## Ga1 S5 Sc1 Sr2 (Cmc21, No. 36), point defect Si_Ga
ML-r²SCAN with HSE06 band edges results
remark: further charges may be stable
ε(+/0) − E_v: 2.5 eV

## Cu7 Ge1 Se23 Sr7 Y7 (P-1, No. 2), point defect V_Se
ML-r²SCAN+rVV10 with HSE06 band edges results
remark: further charges may be stable
ε(+/0) − E_v: 0.9 eV

## Ba1 Ca4 O11 Si1 Zr2 (I4mm, No. 107), point defect V_O
ML-HSE06 hybrid DFT results
remark: further charges may be stable
ε(+/0) − E_v: 4.5 eV

## As5 Co5 Ta4 (I-4, No. 82), point defect Mg_As
ML-DD-RSH-CAM results
remark: further charges may be stable
ε(+/0) − E_v: 0.6 eV

## potassium hexafluoropalladate(IV) (Fm-3m, No. 225), point defect S_F
ML-HSE06 hybrid DFT results
remark: further charges may be stable
ε(+/0) − E_v: 2.1 eV

## diamond (carbon), point defect Sn_C
ML-r²SCAN with HSE06 band edges results
remark: further charges may be stable
ε(+/0) − E_v: 0.7 eV

## Ga2AsP (P-4m2), As on Ga's site
ML-HSE06 hybrid DFT results
remark: further charges may be stable
ε(+/0) − E_v: 0.9 eV

## ordered Mg0.5Zn0.5SnAs2 (I-4, No. 82), point defect Ga_Sn
ML-r²SCAN+rVV10 with HSE06 band edges results
remark: further charges may be stable
ε(+/0) − E_v: 0.0 eV

## scandium carbodiimide (R-3c, No. 167), point defect V_N
ML-DD-RSH-CAM results
remark: further charges may be stable
ε(+/0) − E_v: 4.6 eV

## Ba1 O17 Si5 Y4 (P21/m, No. 11), point defect La_Ba
ML-HSE06 hybrid DFT results
remark: further charges may be stable
ε(+/0) − E_v: 5.9 eV

## MgMnV4O12 (C2), interstitial H
ML-r²SCAN with HSE06 band edges results
remark: further charges may be stable
ε(+/0) − E_v: 1.9 eV

## Ag2 Cl4 Pb1 (C2/m, No. 12), point defect V_Cl
ML-HSE06 hybrid DFT results
remark: further charges may be stable
ε(+/0) − E_v: 2.3 eV

## Ba1 Mo1 O6 Se1 (P21/c, No. 14), point defect Cl_O
ML-r²SCAN with HSE06 band edges results
remark: further charges may be stable
ε(+/0) − E_v: 2.9 eV

## ordered Cd0.5Mg0.5Te (Cm, No. 8), point defect Te_Mg
ML-r²SCAN+rVV10 with HSE06 band edges results
remark: further charges may be stable
ε(+/0) − E_v: 0.7 eV

## Bi2O3 (P-3m1), interstitial O
ML-DD-RSH-CAM results
remark: further charges may be stable
ε(+/0) − E_v: 0.7 eV

## scandium(III) sulfide (Fddd, No. 70), point defect P_S
ML-DD-RSH-CAM results
remark: further charges may be stable
ε(+/0) − E_v: 0.9 eV

## Ba5SnS6 (C2/m), S vacancy
ML-r²SCAN+rVV10 with HSE06 band edges results
remark: further charges may be stable
ε(+/0) − E_v: 2.2 eV

## ordered ZnSe0.25S0.75 (Pmn21, No. 31), point defect Se_i
ML-HSE06 hybrid DFT results
remark: further charges may be stable
ε(+/0) − E_v: 0.6 eV

## wurtz-stannite Cu2HgSiSe4, point defect Pt_Hg
ML-r²SCAN with HSE06 band edges results
remark: further charges may be stable
ε(+/0) − E_v: 0.2 eV

## changchengite (BiIrS), point defect P_S
ML-r²SCAN with HSE06 band edges results
remark: further charges may be stable
ε(+/0) − E_v: 0.2 eV

## Cu1 O1 Se1 Y1 (P4/nmm, No. 129), point defect H_i
ML-r²SCAN with HSE06 band edges results
remark: further charges may be stable
ε(+/0) − E_v: 1.0 eV

## MgCd3S4 (I-42m), interstitial S
ML-r²SCAN with HSE06 band edges results
remark: further charges may be stable
ε(+/0) − E_v: 0.6 eV

## Au2 Ba1 Ge1 S4 (Pban, No. 50), point defect V_Au
ML-HSE06 hybrid DFT results
remark: further charges may be stable
ε(+/0) − E_v: 0.1 eV

## Ag1 In1 S1 Se1 (Cc, No. 9), point defect Sb_Se
ML-r²SCAN+rVV10 with HSE06 band edges results
remark: further charges may be stable
ε(+/0) − E_v: 0.2 eV